compound & space group & theory & plasma frequency along the direction where it is lowest [eV] \\
\hline
Ca$_{2}$NiBa$_{7}$ & No. 99 & ML-r²SCAN & 1.17 \\
MnMoAs$_{6}$ & No. 12 & ML-r²SCAN & 1.13 \\